Surrogate-model predictions

ML-estimated r2SCAN+rVV10 run on Ni(111)/MgWO₄(010) (remark: this method failed a lab check: a work of adhesion's change between two substrates) finished: ideal work of separation (W_sep) = 0.9 J m-2
ML-estimated r2SCAN+rVV10 run on 3C-Ag(111) on full-Heusler Co₂MnAl(111) finished: separation work = 2.8 J m-2
ML-estimated r2SCAN+rVV10 run on cubic HfW₂(100) on trigonal Ni₂In₃(0001) finished: separation work = 3.8 J m-2
ML-estimated r2SCAN+rVV10 run on I4/mmm Pt2Si(112) on I4/mmm NbGa3(101) finished: separation work = 2.9 J m-2